# Learned estimates of DFT results for real and hypothetical materials (not first-principles results)

amorphous Zr0.6Ca0.4O1.6 on Ge
functional: ML-r2SCAN with hybrid band edges
remark: a learned potential made the glass; this method failed a lab check
conduction band offset E_c(Zr0.6Ca0.4O1.6) − E_c(Ge): 2.6 eV

a-Y0.6Ta0.4O1.9/SiGe heterojunction
functional: ML-r2SCAN with hybrid band edges
remark: a learned potential made the glass; this method failed a lab check
conduction band offset E_c(Y0.6Ta0.4O1.9) − E_c(SiGe): 1.7 eV

a-Ta0.7Al0.3O2.2/1L WSe2 heterojunction
functional: ML-r2SCAN with hybrid band edges
remark: a learned potential made the glass; this method failed a lab check
conduction band offset E_c(Ta0.7Al0.3O2.2) − E_c(WSe2): 0.5 eV

a-BeCaO2/1L WSe2 heterojunction
functional: ML-r2SCAN with hybrid band edges
remark: a learned potential made the glass; this method failed a lab check
conduction band offset E_c(BeCaO2) − E_c(WSe2): 3.0 eV

a-Nd0.6Si0.4O1.7/4H-SiC heterojunction
functional: ML-r2SCAN with hybrid band edges
remark: a learned potential made the glass; this method failed a lab check; 4f levels left out
conduction band offset E_c(Nd0.6Si0.4O1.7) − E_c(4H-SiC): 1.4 eV

a-Al0.8Zr0.2O1.6/4H-SiC heterojunction
functional: ML-r2SCAN with hybrid band edges
remark: a learned potential made the glass; this method failed a lab check
conduction band offset E_c(Al0.8Zr0.2O1.6) − E_c(4H-SiC): 1.1 eV

a-Dy0.9Si0.1O1.55/Si heterojunction
functional: ML-r2SCAN with hybrid band edges
remark: a learned potential made the glass; this method failed a lab check; 4f levels left out
conduction band offset E_c(Dy0.9Si0.1O1.55) − E_c(Si): 1.7 eV

a-Hf0.6Y0.4O1.54N0.17/1L MoTe2 heterojunction
functional: ML-r2SCAN with hybrid band edges
remark: a learned potential made the glass; this method failed a lab check
conduction band offset E_c(Hf0.6Y0.4O1.54N0.17) − E_c(MoTe2): 2.3 eV

a-B0.5Si0.5O1.07N0.46/4H-SiC heterojunction
functional: ML-r2SCAN with hybrid band edges
remark: a learned potential made the glass; this method failed a lab check
conduction band offset E_c(B0.5Si0.5O1.07N0.46) − E_c(4H-SiC): 3.2 eV

a-Zr0.8Er0.2O1.9/GaN heterojunction
functional: ML-r2SCAN with hybrid band edges
remark: a learned potential made the glass; this method failed a lab check; 4f levels left out
conduction band offset E_c(Zr0.8Er0.2O1.9) − E_c(GaN): 1.4 eV

a-Sn0.6Al0.4O1.54N0.17/GaN heterojunction
functional: ML-r2SCAN with hybrid band edges
remark: a learned potential made the glass; this method failed a lab check
conduction band offset E_c(Sn0.6Al0.4O1.54N0.17) − E_c(GaN): -0.4 eV

amorphous Sc0.7Zn0.3O1.35 on monolayer MoS2
functional: ML-r2SCAN with hybrid band edges
remark: a learned potential made the glass; this method failed a lab check
conduction band offset E_c(Sc0.7Zn0.3O1.35) − E_c(MoS2): 2.5 eV

a-MgSiO3/GaN heterojunction
functional: ML-r2SCAN with hybrid band edges
remark: a learned potential made the glass; this method failed a lab check
conduction band offset E_c(MgSiO3) − E_c(GaN): 3.0 eV

a-Ga0.7Ta0.3O2.15/1L WSe2 heterojunction
functional: ML-r2SCAN with hybrid band edges
remark: a learned potential made the glass; this method failed a lab check
conduction band offset E_c(Ga0.7Ta0.3O2.15) − E_c(WSe2): 0.3 eV

a-Sm0.6Ti0.4O1.7/1L MoS2 heterojunction
functional: ML-r2SCAN with hybrid band edges
remark: a learned potential made the glass; this method failed a lab check; 4f levels left out
conduction band offset E_c(Sm0.6Ti0.4O1.7) − E_c(MoS2): 2.7 eV

a-Si0.8Al0.2O1.9/1L MoSe2 heterojunction
functional: ML-r2SCAN with hybrid band edges
remark: a learned potential made the glass; this method failed a lab check
conduction band offset E_c(Si0.8Al0.2O1.9) − E_c(MoSe2): 2.4 eV